Estimated by a model fitted to DFT

Calculations on the Nb–Ta complex (Nb_Hf–Ta_Hf) in monoclinic HfO2 with surrogate HSE06 hybrid DFT (remark: shallow levels aren't counted) yield an E(0/-) - E_VBM of 4.75 eV.
Calculations on the Lu–Na complex (Lu_Ge–Na_Ge) in rutile GeO2 (space group P4_2/mnm, no. 136) with estimated HSE06 hybrid DFT yield a pairing energy for Lu_Ge^{-} + Na_Ge^{3-} → (Lu_Ge–Na_Ge)^{4-} (energy released on pairing) of -1 eV.
Calculations on the La–C complex (La_Mg–C_i) in rocksalt MgO with estimated HSE06 hybrid DFT (remark: shallow levels aren't counted) yield an E(3+/2+) - E_VBM of 1.89 eV.
Calculations on Mg on Si's site next to interstitial O in zinc-blende SiGe (space group F-43m) (an ordered alloy) with surrogate HSE06 hybrid DFT (remark: shallow levels aren't counted) yield an E(0/-) - E_VBM of 0.35 eV.
With ML-estimated HSE06 hybrid DFT, we obtain for Be on Al's site next to interstitial C in alpha-Al2O3 (space group R-3c) a pairing energy for Be_Al^{-} + C_i^{2+} → (Be_Al–C_i)^{+} (energy released on pairing) of 2.57 eV.
Calculations on the Fe–vacancy complex (Fe_La–V_La) in hexagonal La2O3 (space group P-3m1, no. 164) with ML-predicted HSE06 hybrid DFT (remark: shallow levels aren't counted) yield an E(4-/6-) - E_VBM of 5.09 eV.
With ML-HSE06 hybrid DFT, we obtain for Li on Ga's site next to a vacancy of Ga in beta-Ga2O3 (space group C2/m) (remark: shallow levels aren't counted) an E(2+/+) - E_VBM of 0.76 eV.
With surrogate HSE06 hybrid DFT, we obtain for C on Si's site next to interstitial Mn in diamond cubic Si (space group Fd-3m) a pairing energy for C_Si^{0} + Mn_i^{2+} → (C_Si–Mn_i)^{2+} (energy released on pairing) of -0.09 eV.